{"formula": "PdICl₃", "sg": "C2/m, No. 12", "xc": "ML-r2SCAN+rVV10", "electron effective mass m* [mₑ]": 0.83}
{"formula": "C₂₂H₂₂N₄", "sg": "P1̄, No. 2", "xc": "ML-r2SCAN+rVV10", "electron effective mass m* [mₑ]": 4.8}
{"formula": "DyTmHg₃S₄O₄", "sg": "C2/c, No. 15", "xc": "ML-r2SCAN+U", "electron effective mass m* [mₑ]": 0.49}
{"formula": "Li₃PbMn₂Br₉", "sg": "P3̄m1, No. 164", "xc": "ML-r2SCAN+U+rVV10", "electron effective mass m* [mₑ]": 1.24}
{"formula": "KNb₂O₄(AsO₄)", "sg": "P2₁/c, No. 14", "xc": "ML-DFT-r2SCAN", "electron effective mass m* [mₑ]": 4.3}
{"formula": "FeCoNi₂PO₈", "sg": "P2/c, No. 13", "xc": "ML-r2SCAN+U", "electron effective mass m* [mₑ]": 5.5}
{"formula": "Ag₃Hg₂Cl₂F₅", "sg": "I4/mmm, No. 139", "xc": "ML-DFT-r2SCAN", "electron effective mass m* [mₑ]": 0.37}
{"formula": "Ca₆MgZnBr₁₂F₄", "sg": "Cc, No. 9", "xc": "ML-r2SCAN+rVV10", "electron effective mass m* [mₑ]": 0.49}
{"formula": "Ga₂Al₂Ge₉SiO₂₆", "sg": "P1̄, No. 2", "xc": "ML-r2SCAN+rVV10", "electron effective mass m* [mₑ]": 0.33}
{"formula": "Al₈BiAs₇", "sg": "F4̄3m, No. 216", "xc": "ML-r2SCAN+rVV10", "electron effective mass m* [mₑ]": 0.244}
{"formula": "C₁₂H₁₀P₂O₄SeNa", "sg": "C2/c, No. 15", "xc": "ML-r2SCAN+rVV10", "electron effective mass m* [mₑ]": 5.1}
{"formula": "CsAuCdBr₆", "sg": "P312, No. 149", "xc": "ML-r2SCAN+rVV10", "electron effective mass m* [mₑ]": 5.4}
{"formula": "MgBeSi2N4", "sg": "Pc", "xc": "ML-r2SCAN, without spin-orbit coupling, over all directions", "electron effective mass m* [mₑ]": 0.42}
{"formula": "Nd5Ru2O12", "sg": "P41212", "xc": "ML-DFT-r2SCAN", "electron effective mass m* [mₑ]": 18.9}
{"formula": "Mg₂Sn₃O₈", "sg": "P6₃mc, No. 186", "xc": "ML-HSE06 with spin-orbit coupling where it matters, over all directions", "electron effective mass m* [mₑ]": 0.32}
{"formula": "Ag₃InI₆", "sg": "P2₁, No. 4", "xc": "ML-r2SCAN+rVV10", "electron effective mass m* [mₑ]": 0.40}